Estimates for ideal, clean interfaces

Task: estimate the estimated r²SCAN+rVV10 result for the P4/mbm V<sub>3</sub>B<sub>2</sub>(110)/Fd-3m NdMg<sub>2</sub>(111) interface.
Answer: work of separation (WoS) 3.37 J/m2

Q: What does estimated r²SCAN+rVV10 give for the P6<sub>3</sub>/mmc Zr<sub>3</sub>Al<sub>3</sub>C<sub>5</sub>(0001)/P-3m1 CaCd<sub>2</sub>P<sub>2</sub>(0001) interface (remark: this method failed a lab check: work of separation)?
A: The work of separation (WoS) is 1.35 J/m2.